# Learned estimates of DFT results for real and hypothetical materials (not simulated directly)

Ba3SrMg4GaAg2 (C2/c)
functional: ML-r2SCAN meta-GGA
absorption of a small sphere in water (700 to 1350 nm): 6.17 μm²/μm³

Sr4Ca4ScZn4 (Pm)
functional: ML-r2SCAN meta-GGA
absorption of a small sphere in water (700 to 1350 nm): 6.32 μm²/μm³